Estimates, from a fitted model

Columns: ML-estimated bulk modulus [GPa]; ML-estimated Debye temperature [K]; ML-estimated melting temperature T_m [K]; ML-estimated ΔH_f [eV/atom]; ML-estimated volume per atom [Å^3]
CrLiSe₂ = 52, 286, 1345, -1.02, 18.20
AsAl3 = 66, 376, 975, -0.19, 19.25
Na₆MnTe₀.₈S₃.₂ = 32.4, 280, 1220, -1.21, 23.9
MnSi₂ = 152, 729, 1498, -0.28, 12.21
tetragonal Ga₃RhEu (I4mm) = 79, 235, 1289, -0.72, 19.04
MnSbS₃ = 35.9, 244, 977, -0.58, 21.7
Nb₅S₂ = 188, 360, 1967, -0.68, 16.64
Au₄Y = 124, 187, 1475, -0.55, 18.71